Q: What does ML-DFT-r2SCAN give for C/H site exchange in rhombohedral NbH18C16NO12 in R-3 (charge: 0)?
A: The energy to exchange two nearby atoms is 0.98 eV.

Q: What does ML-r2SCAN+rVV10 give for Mg/Ge site exchange in tetragonal Ag2MgGeTe4 in I-4 (charge: 0)?
A: The energy to exchange two nearby atoms is 0.98 eV.

Q: What does ML-DFT-r2SCAN give for Pt and Hf on each other's sites in BaHfPt in P4/nmm (charge: 0)?
A: The energy to exchange two nearby atoms is 3.27 eV.

Task: estimate the ML-r2SCAN+rVV10 result for Sn/Ti site exchange in monoclinic Ti2Sn3TeF18 in C2/c (charge: 0).
Answer: energy to exchange two nearby atoms 0.45 eV

Q: What does ML-DFT-r2SCAN give for Si/Ir site exchange in tetragonal YIr4Si4 in P4_2/n (charge: 0)?
A: The energy to exchange two nearby atoms is 2.86 eV.

Task: estimate the ML-DFT-r2SCAN result for Al/Sc site exchange in tetragonal ScAl2Si in P4/mmm (charge: 0).
Answer: energy to exchange two nearby atoms 1.75 eV

Q: What does ML-DFT-r2SCAN give for Rh/Bi site exchange in cubic RhBiSe in P2_13 (charge: 0)?
A: The energy to exchange two nearby atoms is 4.29 eV.

Q: What does ML-r2SCAN+rVV10 give for B/Pt site exchange in monoclinic Pt2BSe2 in C2/m (charge: 0)?
A: The energy to exchange two nearby atoms is 3.13 eV.

Q: What does ML-r2SCAN+rVV10 give for Pa/Ca site exchange in monoclinic Ca3Pa2Se8 in C2/m (charge: 0)?
A: The energy to exchange two nearby atoms is 0.54 eV.

Task: estimate the ML-DFT-r2SCAN result for Al/Ni site exchange in tetragonal NiAl3 in I4/mmm (charge: 0).
Answer: energy to exchange two nearby atoms 1.47 eV

Task: estimate the ML-DFT-r2SCAN result for Cu/Si site exchange in hexagonal SrCuSi in P6_3/mmc (charge: 0).
Answer: energy to exchange two nearby atoms 0.54 eV

Task: estimate the ML-DFT-r2SCAN result for Ni/P site exchange in orthorhombic LaNi5P3 in Cmcm (charge: 0).
Answer: energy to exchange two nearby atoms 2.52 eV

Q: What does ML-DFT-r2SCAN give for Mg and Ge on each other's sites in Mg2Ge in P-62m (charge: 0)?
A: The energy to exchange two nearby atoms is 2.60 eV.

Q: What does ML-r2SCAN+rVV10 give for Al/Ga site exchange in cubic ordered Ga0.875Al0.125Sb in F-43m (charge: 0)?
A: The energy to exchange two nearby atoms is -0.04 eV.

Task: estimate the ML-DFT-r2SCAN result for Ru/Ba site exchange in tetragonal Ba3Ru2O7 in I4/mmm (charge: 0).
Answer: energy to exchange two nearby atoms 5.99 eV

Q: What does ML-DFT-r2SCAN give for Sb/Pd site exchange in tetragonal Pd6CuSb in P4/mmm (charge: 0)?
A: The energy to exchange two nearby atoms is 1.04 eV.